Machine-learning estimates, not calculations

According to ML-HSE06, the In_Ga-Te_N complex in wurtzite GaN has a charge-conserving binding energy for In_Ga(0) + Te_N(+1) → In_Ga–Te_N(+1) of -0.1 eV. At the ML-HSE06 level, a complex of Br substituting for O and a F atom at an interstitial site in monoclinic HfO2 shows a binding energy with the Fermi level at the host's own trapped hole's level of 0.5 eV. At the ML-HSE06 level, a F_O substitution paired with zinc in place of one zirconium atom in baddeleyite (ZrO2) shows a binding energy with the Fermi level at mid-gap of 0.91 eV. According to ML-predicted HSE06, substitutional Sn on the Al sublattice beside a Ge atom occupying an Al site in wurtzite AlN (P63mc) has an association energy for Ge_Al(-1) + Sn_Al(-1) → Ge_Al–Sn_Al(-2) of 0.37 eV.